Properties predicted by machine learning for possibly hypothetical materials.

compound  theory  remark  predicted Tauc bandgap Eg [eV]
a-Nb₀.₄₈Te₀.₄₅Ge₀.₀₇O₂.₂₄  ML-r²SCAN with HSE06's shift  a learned potential made the glass; this method failed a lab check  3.73
a-Ge₀.₂₈As₀.₀₆P₀.₄₆Te₀.₂  ML-r²SCAN with HSE06's shift  a learned potential made the glass; this method failed a lab check  0.56
a-Si₀.₄₂B₀.₃Al₀.₁₈P₀.₁O₁.₈₁  ML-r²SCAN with HSE06's shift  a learned potential made the glass; this method failed a lab check  7.51
amorphous Si59P19H17Ge5 oxide  ML-r²SCAN with HSE06's shift  a learned potential made the glass; this method failed a lab check  6.55
amorphous hafnium phosphorus oxynitride (P/(Hf+P) = 0.32, N/(N+O) = 0.11)  ML-r²SCAN with HSE06's shift  a learned potential made the glass; this method failed a lab check  4.87
amorphous silicon magnesium oxynitride (Mg/(Si+Mg) = 0.3, N/(N+O) = 0.43)  ML-r²SCAN with HSE06's shift  a learned potential made the glass; this method failed a lab check  5.15
a-Al₀.₅₁La₀.₃₃Te₀.₁₆O₁.₅₈  ML-r²SCAN with HSE06's shift  a learned potential made the glass; this method failed a lab check  4.43
a-Lu₀.₃₉Hf₀.₃₄Y₀.₂₇O₁.₆₇  ML-r²SCAN with HSE06's shift  a learned potential made the glass; this method failed a lab check  5.40
amorphous Ge65P15S20  ML-r²SCAN with HSE06's shift  a learned potential made the glass; this method failed a lab check  0.45
amorphous Sn65Si18Cu11Co6 oxide  ML-r²SCAN with HSE06's shift  a learned potential made the glass; this method failed a lab check  2.71
a-P₀.₈₁Mg₀.₁₂Zr₀.₀₇O₂.₂₈  ML-r²SCAN with HSE06's shift  a learned potential made the glass; this method failed a lab check  6.24
amorphous Si60Ti20Y14Zr6 oxide  ML-r²SCAN with HSE06's shift  a learned potential made the glass; this method failed a lab check  4.65
amorphous phosphorus aluminum zirconium lanthanum oxide (Al/(P+Al+Zr+La) = 0.18, Zr/(P+Al+Zr+La) = 0.07, La/(P+Al+Zr+La) = 0.07)  ML-r²SCAN with HSE06's shift  a learned potential made the glass; this method failed a lab check  6.39
a-Hf₀.₆₁Ta₀.₂₅Si₀.₁₄O₂.₁₂  ML-r²SCAN with HSE06's shift  a learned potential made the glass; this method failed a lab check  5.04
amorphous silicon lanthanum boron oxynitride (La/(Si+La+B) = 0.26, B/(Si+La+B) = 0.09, N/(N+O) = 0.47)  ML-r²SCAN with HSE06's shift  a learned potential made the glass; this method failed a lab check  4.59
amorphous silicon magnesium oxynitride (Mg/(Si+Mg) = 0.14, N/(N+O) = 0.42)  ML-r²SCAN with HSE06's shift  a learned potential made the glass; this method failed a lab check  5.29
amorphous scandium hafnium boron silicon oxynitride (Hf/(Sc+Hf+B+Si) = 0.27, B/(Sc+Hf+B+Si) = 0.19, Si/(Sc+Hf+B+Si) = 0.1, N/(N+O) = 0.33)  ML-r²SCAN with HSE06's shift  a learned potential made the glass; this method failed a lab check  3.96
a-Ge₀.₂₇Si₀.₁₃S₀.₆  ML-r²SCAN with HSE06's shift  a learned potential made the glass; this method failed a lab check  1.95
amorphous W56B27Lu17 oxide  ML-r²SCAN with HSE06's shift  a learned potential made the glass; this method failed a lab check  4.33
amorphous Si91Mg9 oxynitride with 18% N  ML-r²SCAN with HSE06's shift  a learned potential made the glass; this method failed a lab check  5.92
amorphous Sn66Al34 oxide  ML-r²SCAN with HSE06's shift  a learned potential made the glass; this method failed a lab check  2.75
amorphous silicon calcium oxynitride (Ca/(Si+Ca) = 0.04, N/(N+O) = 0.52)  ML-r²SCAN with HSE06's shift  a learned potential made the glass; this method failed a lab check  5.07
amorphous tin tungsten gallium oxide (Ga/(Sn+W+Ga) = 0.14, W/(Sn+W+Ga) = 0.13)  ML-r²SCAN with HSE06's shift  a learned potential made the glass; this method failed a lab check  3.05
a-Sn₀.₅₃B₀.₂₄W₀.₂₃O₂.₁₁  ML-r²SCAN with HSE06's shift  a learned potential made the glass; this method failed a lab check  3.76